Neural-network predictions for real and hypothetical materials:

With ML-r2SCAN meta-GGA, we obtain for Al3Mg deposited on amorphous ZrO2 (remark: a learned potential made the glass) a work of adhesion Wad for rigid separation of 2.03 J/m^2.

Calculations on Y3ScAlCu [Cm] with ML-r2SCAN meta-GGA yield a bulk modulus K of 58 GPa.

With ML-r2SCAN+rVV10, we obtain for FrCs2H3 [P-3m1] a hole effective mass of 0.71 m₀.

Calculations on a (102)-oriented Ra3ZnTe4 surface [Pnma] (from the bulk band edges) with ML-HSE06 hybrid DFT yield an IP of 4.55 eV.

With ML-r2SCAN meta-GGA, we obtain for a (100)-oriented UCoIn surface [Pnma] a surface energy of 1.33 J/m^2.

With ML-r2SCAN+U, we obtain for Li9In13Cr6O30 [P2/m] a ΔHf of -2.01 eV per atom.

With ML-r2SCAN meta-GGA, we obtain for Hf6Zr2Mn [P-62m] a shear modulus of 48.6 GPa.

With ML-r2SCAN with HSE06 band edges, we obtain for the PdCoO2/AlGaN2(0001) interface (remark: this method failed a lab check) an electron barrier height of 1.45 eV.

With ML-r2SCAN meta-GGA, we obtain for Ti2Nb3Rh [P63/mmc] an electron-phonon resistivity at 300 K of 45.0 μΩ·cm.

Calculations on YIn2Se2SF3 [P1] with ML-r2SCAN+rVV10 yield a hole effective mass of 1.20 m₀.

Calculations on CaPu(PO4)2 [C2/m] with ML-r2SCAN+U (remark: without LO-TO splitting) yield a top zone-centre optical mode of 1146 cm⁻¹.

With ML-HSE06 hybrid DFT, we obtain for AuHgZn2P2Br2 [Pmma] a predicted band-gap energy of 0.79 eV.

Calculations on a (101)-oriented Ti13Mn8Be6C6 surface [P422] with ML-r2SCAN meta-GGA yield a surface energy of 2.34 J/m^2.

With ML-r2SCAN meta-GGA, we obtain for amorphous 57.5MgO–19.8Al2O3–22.8SiO2 (mol%) (remark: a learned potential made the glass) a static dielectric constant of 8.3.

With ML-r2SCAN+rVV10, we obtain for a (311)-oriented HfW3Cl10 surface [C2/m] a surface energy of 0.18 J/m^2.

With ML-HSE06 hybrid DFT, we obtain for a (001)-oriented Ba3Sn2O7 surface [I4/mmm] (from the bulk band edges) an IP of 4.74 eV.

Calculations on O at the As position (O_{As}) in Ca8As2S5 [C2/m] with ML-r2SCAN+rVV10 with HSE06 band edges (remark: further charges may be stable) yield a (+1/0) level relative to the valence band maximum of 1.46 eV.

With ML-r2SCAN meta-GGA, we obtain for the (021) surface of Ba5Pd6 [Cmmm] a work function of 2.14 eV.

Calculations on boron sulfide [Fddd] (temperature: 300) with ML-r2SCAN meta-GGA yield an isotropic average of the lattice thermal conductivity tensor at 300 K without isotopic disorder (phonon Boltzmann equation, r2SCAN meta-GGA) of 6.3 W m⁻¹ K⁻¹.

With ML-r2SCAN+rVV10 with HSE06 band edges, we obtain for an Au(111)/Al2Ge2O7(100) Schottky contact (remark: this method failed a lab check) an electron barrier height of 2.16 eV.

Calculations on Na3Sn2Si2O8(PO4) [Cc] with ML-r2SCAN+rVV10 yield a bulk modulus K of 106 GPa.

Calculations on La6AlCd2Si4Rh7 [Fmmm] with ML-r2SCAN meta-GGA yield a shear modulus of 32.2 GPa.

With ML-r2SCAN meta-GGA, we obtain for Hf9Ti6O25 [Cc] a me* of 12.7 m₀.

Calculations on the (011) surface of LaMg3HgP4 [Pm] with ML-RPBE yield an adsorption energy of atomic hydrogen at the GGA-RPBE level of -0.52 eV.

Calculations on Ti(0001) on a Si2N2O(010) substrate with ML-r2SCAN+rVV10 with HSE06 band edges yield an electron barrier height of 3.37 eV.

With ML-r2SCAN+rVV10 with HSE06 band edges, we obtain for 1L-PbI2 contacted by Ru(10-10) (remark: this method failed a lab check) an electron barrier height of 0.20 eV.

Calculations on a Ta3B2(110)/SiC2N4(111) Schottky contact with ML-r2SCAN+rVV10 with HSE06 band edges (remark: this method failed a lab check) yield an electron barrier height of 2.70 eV.

With ML-r2SCAN+rVV10 with HSE06 band edges, we obtain for Ag3PO4(100) on top of PbS(100) a valence band offset Ev(film) − Ev(substrate) of -1.38 eV.

With ML-r2SCAN+rVV10, we obtain for Pm-3m ScRh3(100) on P-4m2 Si3Ge(210) [diamond structure (310)] (remark: this method failed a lab check) a work per unit area to separate the interface into two free surfaces of 4.82 J/m^2.

With ML-r2SCAN meta-GGA, we obtain for the (102) surface of Ti3SbC3N [Pmmm] a work function of 4.03 eV.

With ML-HSE06 hybrid DFT, we obtain for a (100)-oriented TlK2PdF5 surface [P4/mbm] (from the bulk band edges) an IP of 6.05 eV.

With ML-r2SCAN+rVV10, we obtain for La2IrO6 [Cmc21] a shear modulus of 46.4 GPa.